Values estimated by a neural network for possibly hypothetical materials (not first-principles results).

[ML-HSE06 + spin-orbit coupling] ZnTe0.5625S0.4375–Hg0.25Mg0.75S0.875Te0.125 heterointerface on a (110) InP substrate (remark: this method failed a lab check): VBM of ZnS0.4375Te0.5625 relative to Hg0.25Mg0.75S0.875Te0.125 = 0.88 eV